Task: estimate the ML-DFT (r2SCAN) result for Mg6Ni3SbI (I4/m).
Answer: predicted band gap E_g 0.0 eV

Q: What does ML-r²SCAN+rVV10 with HSE06 band edges give for RuAl(110) on CaO(001) (rock salt structure)?
A: The n-type barrier height is 2.5 eV.

Q: What does ML-r²SCAN+rVV10 with HSE06 band edges give for tetragonal AgGaTe2(110) on orthorhombic Sb2S3(100)?
A: The valence band step from Sb2S3 to AgGaTe2 is 0.9 eV.

Task: estimate the ML-r²SCAN+rVV10 result for Bi3GaS6 (R-3m).
Answer: bulk modulus K 42 GPa